Estimates, from a fitted model

ML-estimated volume per atom [Å³]:
HAsC4F10 = 13.13
Gd₆C₃Cl₄.₈₅I₀.₁₅ = 22.3
RbGaH4 = 17.15
Si₂TeH₆ = 16.38
SrSnAg₂S₄ = 23.6
GdCa₆H₅O₈ (P1̄) = 12.36
NaGeCu = 18.75
Tl₂Ag₂SnTe₄ = 30.5